Output of a DFT surrogate for real and hypothetical materials:

[ML-r2SCAN+U, with HSE06's ε∞] FeCa3Si2O8 (space group Pmc21): static dielectric constant ε0 = 9.1
[ML-HSE06] ZnSnO3 (zinc metastannate) (space group R3c): static dielectric constant ε0 = 15.6
[ML-r2SCAN] SrMgRu2O8 (space group P-3m1): static dielectric constant ε0 = 11.4
[ML-r2SCAN] ZnAg2F4 (space group Cmmm): static dielectric constant ε0 = 7.5
[ML-r2SCAN] Ba4SrTl4ZnO12 (space group C2/c): static dielectric constant ε0 = 25.5
[ML-r2SCAN and r2SCAN+rVV10] Na2CsF3 (space group I41md): static dielectric constant ε0 = 6.6
[ML-r2SCANh] LuHf2BP2O12 (space group C2/c): static dielectric constant ε0 = 11.2
[ML-r2SCAN] Sr4Ra8Sb6O27 (space group P212121): static dielectric constant ε0 = 18.8
[ML-r2SCAN+rVV10 and HSE06] FeRb2S2 (space group Ibam): static dielectric constant ε0 = 7.3
[ML-r2SCAN] NaAl5P4Te2 (space group I-4m2): static dielectric constant ε0 = 9.9
[ML-r2SCAN] ZrSn2O6 (space group Pca21): static dielectric constant ε0 = 15.9
[ML-r2SCAN] BiIrS3 (space group Pnma): static dielectric constant ε0 = 29.7
[ML-r2SCAN] CaNH (space group Pnma): static dielectric constant ε0 = 19.9
[ML-r2SCAN] Nb7Ga8PO32 (space group Cm): static dielectric constant ε0 = 15.4
[ML-r2SCAN] P2Se5 (phosphorus pentaselenide) (space group Pbam): static dielectric constant ε0 = 7.1
[ML-r2SCAN+U and HSE06] Ag3MnCO7P (space group P21/m): static dielectric constant ε0 = 9.8
[ML-r2SCANh] PaInO3 (space group R-3): static dielectric constant ε0 = 20.3
[ML-PBEsol+U] Sm2MgPuS6 (space group P21/c): static dielectric constant ε0 = 21.3
[ML-HSE06] W2CuLuO8 (space group P2/c): static dielectric constant ε0 = 17.3
[ML-r2SCAN] TiMg2GeP4 (space group I-4): static dielectric constant ε0 = 12.3
[ML-r2SCAN] BiLuCa2O6 (space group P21/c): static dielectric constant ε0 = 20.8
[ML-r2SCAN] RbNaCoMnSe3 (space group P21/m): static dielectric constant ε0 = 9.9
[ML-r2SCAN] TlO (space group I4/mmm): static dielectric constant ε0 = 19.6
[ML-r2SCAN] SnMg9Sr2Na2O14 (space group C2/c): static dielectric constant ε0 = 12.8